# Values estimated by a neural network (not simulated directly)

Formula  Symmetry  Functional  Second-order elastic constant C44 [GPa]
Ca₃Hf₃Al₆Cu₁₄Ag  P31m  ML-r²SCAN  41.6
Ta₄NbPt₅  P4/mmm  ML-r²SCAN  150.2
BaVF5  P1  ML-r2SCAN+U  24.7
SrMg₂InGe  Imm2  ML-r²SCAN  34.6
Ba₂PdIn  R3m  ML-r²SCAN  1.7
Cu₆MoO₈  Pm-3  ML-r2SCAN+U  26.8
CaMnNiGe₂  Cm  ML-r²SCAN  55.9
CaRuPb3F11  I-42m  ML-r²SCAN  21.8
ScBe₃Pt₈  R3m  ML-r²SCAN  68.3
Hf₂ZrGeO₈  I-42m  ML-r²SCAN  26.3
ZnGa₁₂Al₆  P1  ML-r²SCAN  15.0
Co₂SnPtS₂O₂  Cmc2₁  ML-r2SCAN+U  18.9
GaNi₅Mo₇Se₁₄  P3  ML-r2SCAN+rVV10  27.8
Mg₂Sb₂O₇  Fd-3m  ML-r²SCAN  102.1
CaY3V4Si4  P2/m  ML-r²SCAN  61.8
Ca₂MnRh₂  C2/c  ML-r²SCAN  31.5